compound  symmetry  case  method  remark  result
junction between Zn<sub>0.625</sub>Cd<sub>0.375</sub>Se and ZnS<sub>0.375</sub>Te<sub>0.625</sub>, (110) orientation, at the in-plane lattice constant of ZnSe<sub>0.9375</sub>Te<sub>0.0625</sub>  -  -  ML-HSE06+SOC  -  predicted E<sub>g</sub>(second layer) 1.86 eV
Sr<sub>2</sub>MgSnSe<sub>4</sub>  Pc, #7  -  ML-HSE06 hybrid DFT  -  predicted minimum vertical gap between the valence and conduction bands 2.13 eV
YBi<sub>2</sub>Pt<sub>2</sub>O<sub>4</sub>Se<sub>2</sub>  I4/mmm, #139  -  ML-r2SCAN+rVV10  -  lattice vibrational free energy at 600 K -129 meV/atom
C20H24AuN18O8  P-1  -  ML-r2SCAN+rVV10  -  predicted minimum vertical gap between the valence and conduction bands 1.64 eV
Ni<sub>2</sub>PtCu<sub>2</sub>Nb<sub>5</sub>  R-3m, #166  -  ML-r2SCAN meta-GGA  -  density of states at the Fermi energy 0.84 per eV per atom
Ca2Ni9Bi  R-3m  -  ML-r2SCAN meta-GGA  -  reflectance (λ = 450 nm) 54.9 %
Ba<sub>3</sub>HfSi<sub>2</sub>O<sub>9</sub>  P2<sub>1</sub>/c, #14  -  ML-r2SCAN meta-GGA  -  incompressibility K 89 GPa
Mn<sub>2</sub>Au<sub>8</sub>Zn  C2/m, #12  -  ML-r2SCAN meta-GGA  -  CIE L* 82.6
ZrGeTe<sub>4</sub>(010) with a potassium hydride (110) overlayer  -  -  ML-r2SCAN+rVV10 with HSE06 band edges  -  conduction band step from the substrate to the film 2.73 eV
TiCu<sub>2</sub>Al<sub>3</sub>  Cmmm, #65  -  ML-r2SCAN meta-GGA  -  CIE L* 76.2
CdSc<sub>2</sub>Se<sub>4</sub>  P-4m2, #115  -  ML-r2SCAN+rVV10  -  predicted dE_g^dir/d ln V 1.23 eV
C28At22Cl4P2Pt  P-1  -  ML-r2SCAN+SOC  -  spin-splitting parameter α of the conduction band 0.0000 eV Å
PbSeS  C2/c, #15  temperature: 300 K  ML-r2SCAN+rVV10  -  median group velocity of heat-carrying phonons 1.39 km/s
La<sub>3</sub>Y<sub>3</sub>SbAs<sub>5</sub>  P-3m1, #164  -  ML-r2SCAN meta-GGA  -  Pugh ratio (K/G) 1.57
MgTi<sub>4</sub>GaMo<sub>2</sub>  P-6m2, #187  -  ML-r2SCAN meta-GGA  -  maximum plasma energy ħω_p 3.48 eV
Rh<sub>12</sub>Hg<sub>3</sub>Ag  P4/mmm, #123  -  ML-r2SCAN meta-GGA  -  resistivity × MFP along the best axis 7.2 ×10⁻¹⁶ Ω m²
MnNbVSe<sub>4</sub>  Cm, #8  -  ML-r2SCAN+rVV10  -  electronic density of states at the Fermi level N(E<sub>F</sub>) 0.122 per eV per atom
FeZrSbO<sub>6</sub>  P4<sub>2</sub>nm, #102  temperature: 300 K  ML-r2SCAN+U  -  Γ<sub>4ph</sub> as a percentage of Γ<sub>total</sub> for heat-carrying phonons 4.33
Na<sub>2</sub>Ag<sub>4</sub>Se<sub>3</sub>  C2/m, #12  -  ML-r2SCAN meta-GGA  -  predicted volume deformation potential of the band gap a<sub>V</sub> 0.04 eV
Bi<sub>2</sub>Te<sub>2</sub>S  R-3m, #166  Pb substitutional on Bi (Pb<sub>Bi</sub>), under the most favorable growth conditions for the defect  ML-r2SCAN+rVV10 with HSE06 band edges  further charges may be stable  formation energy (charge 0, Fermi level at VBM) 0.63 eV
Al3Ga3Sb2  P-31c  -  ML-r2SCAN+rVV10  -  lowest unscreened intraband plasma energy over electric-field directions 4.08 eV
Zn<sub>5</sub>SCl<sub>4</sub>  I4<sub>1</sub>/a, #88  -  ML-r2SCAN+rVV10  -  κ<sub>ph</sub>,min 0.492 W/mK
bismuth oxide bromide  P4/nmm, #129  interstitial Br (Br<sub>i</sub>), under the most favorable growth conditions for the defect  ML-r2SCAN+rVV10 with HSE06 band edges  further charges may be stable  formation energy (charge 0, Fermi level at VBM) 4.36 eV
HoZnPO  R-3m, #166  -  ML-r2SCAN meta-GGA  -  specific heat at constant volume at 298 K 0.310 J g⁻¹ K⁻¹
Ag2CdSnTe4  I-42m  at 300 K  ML-r2SCAN+rVV10  -  lattice thermal conductivity 0.89 W/mK
FCa<sub>3</sub>Ru<sub>4</sub>O<sub>12</sub>  Im-3, #204  -  ML-r2SCAN meta-GGA  -  lattice vibrational free energy at 50 K 64.4 meV/atom
C2/m CoGe(100) on Cmcm YGe(111)  -  -  ML-r2SCAN+rVV10  -  ΔΦ (film relative to the substrate) 0.99 eV
Li<sub>2</sub>CdSiSe<sub>4</sub>  P2<sub>1</sub>, #4  -  ML-r2SCAN+rVV10  -  hole DOS mass m<sub>dh</sub> 1.93 m₀
Dy2CdSi2  P4/mbm  -  ML-r2SCAN meta-GGA  -  wavelength of the reflectance dip 619 nm
CaTm2O4  Fd-3m  at 300 K  ML-r2SCAN meta-GGA  -  median τ of heat-carrying phonons 55 ps
CaLa<sub>2</sub>CeO<sub>6</sub>  R-3, #148  -  ML-r2SCAN meta-GGA  -  characteristic Debye temperature Θ 383 K
La<sub>2</sub>AlMg<sub>3</sub>  Cm, #8  -  ML-r2SCAN meta-GGA  -  formation enthalpy with spin-orbit coupling -0.21 eV/atom